Machine-learning estimates, not calculations

At the ML-estimated hybrid DFT (HSE06) level, the complex formed by substitutional manganese on the hafnium site and substitutional titanium on the hafnium site (MnHf–TiHf) in baddeleyite-type HfO$_2$ (remark: shallow levels aren't counted) shows a charge-state transition level (0/-1) under the CBM of 3.86 eV. At the estimated hybrid DFT (HSE06) level, the complex formed by a vacancy on the carbon sublattice and the nickel interstitial (V$_{\mathrm{C}}$–Ni$_{\mathrm{i}}$) in 4H-SiC shows an association energy (energy released on pairing) for V$_{\mathrm{C}}^{×}$ + Ni$_{\mathrm{i}}^{×}$ ⇌ (V$_{\mathrm{C}}$-Ni$_{\mathrm{i}}$)$^{×}$ of 2.18 eV.